# Neural-network predictions for real and hypothetical materials (not simulated directly)

LaRh2B2(100) surface [Fddd] by ML-DFT (r2SCAN) => E_vac − EF 3.7 eV
ScZr3Ru4(100) surface [Pmmm] by ML-DFT (r2SCAN) => E_vac − EF 4.1 eV
TiNiAs(100) surface [Pnma] by ML-DFT (r2SCAN) => E_vac − EF 3.1 eV
Y2Ti2MoPt(111) surface [P4/mmm] by ML-DFT (PBEsol) => E_vac − EF 3.5 eV